Estimates for ideal, clean interfaces

- rhombohedral Ni$_3$S$_2$(10$\bar{1}$1) with a tetragonal Ni$_3$P(100) overlayer: ML-predicted r2SCAN+rVV10 work per unit area to separate the interface into two free surfaces 2.22 J/m²
- hexagonal LaSeF(10$\bar{1}$0) with a cubic SiGe(110) overlayer: ML-predicted r2SCAN+rVV10 work per unit area to separate the interface into two free surfaces 0.7 J/m²
- hexagonal Ti(10$\bar{1}$0) with a D022 NbGa$_3$(112) overlayer: ML-predicted r2SCAN+rVV10 work per unit area to separate the interface into two free surfaces 3.97 J/m²
- La(111) on HfGeO$_4$(001): ML-predicted r2SCAN+rVV10 (remark: this method failed a lab check: a work of adhesion's change between two substrates) reversible work per unit area to separate the interface into two free surfaces 2.97 J/m²
- orthorhombic YGe(001) with a hexagonal PtSb(10$\bar{1}$0) overlayer: ML-predicted r2SCAN+rVV10 work per unit area to separate the interface into two free surfaces 1.79 J/m²
- α2-Ti$_3$Al(0001) with a B2 PrMg(111) overlayer: ML-predicted r2SCAN+rVV10 work per unit area to separate the interface into two free surfaces 2.64 J/m²
- Pm-3m HoRh(110) on P21/c Ag2SiS3(001): ML-predicted r2SCAN+rVV10 (remark: this method failed a lab check: work of separation) work per unit area to separate the interface into two free surfaces 1.86 J/m²
- tetragonal TaAs(001) with a cubic Nb$_3$Al$_2$C(100) overlayer: ML-predicted r2SCAN+rVV10 work per unit area to separate the interface into two free surfaces 4.72 J/m²
- orthorhombic OsP$_2$(010) with a hexagonal K$_3$P(10$\bar{1}$0) overlayer: ML-predicted r2SCAN+rVV10 work per unit area to separate the interface into two free surfaces 0.78 J/m²
- double perovskite Ca$_3$WO$_6$(001) with a tetragonal FePt(001) overlayer: ML-predicted r2SCAN+rVV10 (remark: this method failed a lab check: work of separation) work per unit area to separate the interface into two free surfaces 1.45 J/m²
- tetragonal PtS(110) with a tetragonal MnAl(001) overlayer: ML-predicted r2SCAN+rVV10 (remark: this method failed a lab check: work of separation) work per unit area to separate the interface into two free surfaces 3.07 J/m²
- cubic HoTe(100) with a C15 NdMg$_2$(100) overlayer: ML-predicted r2SCAN+rVV10 work per unit area to separate the interface into two free surfaces 1.33 J/m²